# Machine-learning estimates

CrP2S6 (R3) by ML-r2SCAN+rVV10 -> bulk modulus 27.6 GPa